Estimates, from a fitted model

For each compound: ML-estimated Debye temperature [K]; ML-estimated highest phonon frequency [wavenumbers]; ML-estimated shear modulus μ [GPa]; ML-estimated total thermal conductivity [W/(m K)]
Cr1 F12 Li6: 424 700 21 2.28
Cu2 Ge2 H10 Mo3 O20 (#2): 371 2500 23 2.05
Ir7 Ti3: 372 240 150 25.0
Ni4 Sb1 Yb1: 276 270 50 13.1
Gd1 Pt1 Sb1: 252 160 53 2.81
H6 Nb1 O8 W1: 328 2800 18 1.71
Cu3 Ge1 Li2: 335 400 40 78
Ba5Al4Bi5: 168 300 20 1.16
Nb1 Ru1 Si1: 365 430 110 6.9
Lu1 Pd4 Tl1: 218 230 45 18.4
B2 Ho2 K2 O10 Te1: 423 1200 48 1.74
Ba1 Rh2 Si2: 296 390 51 22.7
LuCr6Si6: 616 460 120 5.2
Cu1 Na1 S2 (#12): 278 390 16 1.57
Cr0.5Fe1.5As (#189): 340 320 57 3.24
LaCuGe3: 297 240 41 24.9
Bi1 Te3 (#148): 149 150 16 4.29
Ru3 Sn2 Y1: 333 260 71 8.3
B2 La1 Ni2: 379 640 60 17.6
Ge3 Ru1: 374 290 71 3.94
ZrP0.158As1.422Se0.39: 363 310 64 3.98
Mn0.0495Al1.01Co0.4455Ni0.495: 527 390 90 30.1
As10 Li1: 241 360 20 2.41
MgHo1.25Sb0.98N0.02: 253 280 38 7.2